{"compound": "Ba0.5Sr0.5ZrO3/AgNbO3 on PrScO3(001)", "method": "an ML model of a dielectric-dependent hybrid + spin-orbit coupling", "remark": "this method failed a lab check", "VBM of Ba0.5Sr0.5ZrO3 relative to AgNbO3 [eV]": -1.22}
{"compound": "β-Al0.75In0.25GaO3/β-Al0.75Ga1.25O3 on β-Al0.25Ga1.75O3(−201)", "method": "an ML model of a dielectric-dependent hybrid + spin-orbit coupling", "remark": "this method failed a lab check", "VBM of β-Al0.75In0.25GaO3 relative to β-Al0.75Ga1.25O3 [eV]": 0.18}